Estimated by a model fitted to DFT

ML-predicted HSE06 run on h-BN (P6_3/mmc, no. 194), antisite nitrogen on the boron sublattice paired with a boron monovacancy (N_B–V_B) finished: pairing energy (positive = bound) for (N_B–V_B)^2- formed from N_B^0 + V_B^2- = 1.52 eV
ML-estimated HSE06 run on InP, carbon substituting for indium paired with fluorine substituting for phosphorus (C_In–F_P) finished: pairing energy (positive = bound) for (C_In–F_P)^1+ formed from C_In^1+ + F_P^0 = 1.71 eV